Machine-learning estimates, not calculations

At the ML-estimated hybrid DFT (HSE06) level, a defect pair of a copper-for-hafnium substitution and a lithium-for-hafnium substitution (Cu(Hf)–Li(Hf)) in m-HfO₂ shows an E_bind for Fermi level in the middle of the gap (energy released on pairing) of -0.6 eV.